crystal  symmetry  case  method  result
SbS₃  P1̄  absolute temperature 300 K  ML-r2SCAN+rVV10  isotopically pure lattice thermal conductivity 1.46 W/(m K)
Tb₃Lu₃Ga₂Co₂S₁₄  P4₂/mmc  absolute temperature 300 K  ML-r²SCAN  isotopically pure lattice thermal conductivity 1.80 W/(m K)
C9H12N4S2  Fdd2  at 300 K  ML-r²SCAN  isotopically pure lattice thermal conductivity 1.17 W/(m K)
KNa₂PO₂S₂  C2  absolute temperature 300 K  ML-r2SCAN+U  isotopically pure lattice thermal conductivity 0.96 W/(m K)
CaNiO2  I-42d  at 300 K  ML-r2SCAN+U  isotopically pure lattice thermal conductivity 7.5 W/(m K)
NiLa₂O₄  Pnma  absolute temperature 300 K  ML-r²SCAN  isotopically pure lattice thermal conductivity 2.38 W/(m K)
ZnGa₂SnP₄  I4̄2m  -  ML-r2SCAN+rVV10  mean lattice thermal conductivity with one isotope of each element at 300 K by the Boltzmann equation in r2SCAN 58 W/(m K)
BaMnP2Se8  P-3  at 300 K  ML-r²SCAN  isotopically pure lattice thermal conductivity 0.72 W/(m K)
RaSnSi₃O₉  P6̄c2  -  ML-r²SCAN  mean lattice thermal conductivity with one isotope of each element at 300 K by the Boltzmann equation in r2SCAN 3.5 W/(m K)
BaPtGeO₆  P312  absolute temperature 300 K  ML-r²SCAN  isotopically pure lattice thermal conductivity 4.9 W/(m K)
Mg₆PdO₈  Fm3̄m  -  ML-r2SCAN+rVV10  mean lattice thermal conductivity with one isotope of each element at 300 K by the Boltzmann equation in r2SCAN 18.9 W/(m K)
Zn₃Se₅S  I4/mmm  temperature: 300  ML-r2SCAN+rVV10  mean lattice thermal conductivity with one isotope of each element at 300 K by the Boltzmann equation in r2SCAN 1.79 W/(m K)
Bi₂SeSI₂  P2₁/c  absolute temperature 300 K  ML-r2SCAN+rVV10  isotopically pure lattice thermal conductivity 0.73 W/(m K)
P₄S₆  P2₁/c  -  ML-r2SCAN+rVV10  mean lattice thermal conductivity with one isotope of each element at 300 K by the Boltzmann equation in r2SCAN 4.4 W/(m K)
Pb2Bi2O7  Imma  at 300 K  ML-r²SCAN  isotopically pure lattice thermal conductivity 1.48 W/(m K)
Ba₆MgNiO₈  C2/m  -  ML-r²SCAN  mean lattice thermal conductivity with one isotope of each element at 300 K by the Boltzmann equation in r2SCAN 1.59 W/(m K)
Sn₇RuO₁₆  Immm  absolute temperature 300 K  ML-r²SCAN  isotopically pure lattice thermal conductivity 34 W/(m K)
MgGa2GeSb4  I-42m  at 300 K  ML-r2SCAN+rVV10  isotopically pure lattice thermal conductivity 14.4 W/(m K)
CaAu₂F₈  P4/mcc  absolute temperature 300 K  ML-r²SCAN  isotopically pure lattice thermal conductivity 1.61 W/(m K)
C2H6N3O4PS  Cc  -  ML-r²SCAN  mean lattice thermal conductivity with one isotope of each element at 300 K by the Boltzmann equation in r2SCAN 1.68 W/(m K)
Zn₂(C₂O₄)(HPO₄)₂·2H₂O  P1̄  absolute temperature 300 K  ML-r2SCAN+U+rVV10  isotopically pure lattice thermal conductivity 2.17 W/(m K)
CaAl₂GeO₆  P2₁/c  temperature: 300  ML-r²SCAN  mean lattice thermal conductivity with one isotope of each element at 300 K by the Boltzmann equation in r2SCAN 7.4 W/(m K)
La2Mg3Zn2Te6Se2  P1  temperature: 300  ML-r2SCAN+rVV10  mean lattice thermal conductivity with one isotope of each element at 300 K by the Boltzmann equation in r2SCAN 1.26 W/(m K)
Ca₃Cu₂O₄F₂  I4/mmm  absolute temperature 300 K  ML-r²SCAN  isotopically pure lattice thermal conductivity 4.8 W/(m K)
Ga₂HgGe₃S₇  I4mm  temperature: 300  ML-r2SCAN+rVV10  mean lattice thermal conductivity with one isotope of each element at 300 K by the Boltzmann equation in r2SCAN 0.87 W/(m K)
Ba₇Ta₃O₁₅  P1  absolute temperature 300 K  ML-r²SCAN  isotopically pure lattice thermal conductivity 1.04 W/(m K)
ordered CuIn₀.₅Ga₀.₅S₂  I4̄  -  ML-r2SCAN+rVV10  mean lattice thermal conductivity with one isotope of each element at 300 K by the Boltzmann equation in r2SCAN 8.1 W/(m K)
NaSbS2  R-3m  -  ML-r²SCAN  mean lattice thermal conductivity with one isotope of each element at 300 K by the Boltzmann equation in r2SCAN 1.53 W/(m K)
Sr₄InSbO₈  Cmmm  absolute temperature 300 K  ML-r²SCAN  isotopically pure lattice thermal conductivity 2.13 W/(m K)
Al₆Ge₆S₁₄O₇  P2₁  absolute temperature 300 K  ML-r²SCAN  isotopically pure lattice thermal conductivity 5.7 W/(m K)
Sm₃AgSiS₇  P6₃  absolute temperature 300 K  ML-r²SCAN  isotopically pure lattice thermal conductivity 2.17 W/(m K)
ordered InSb₀.₅P₀.₅  I4̄2d  absolute temperature 300 K  ML-r²SCAN  isotopically pure lattice thermal conductivity 14.6 W/(m K)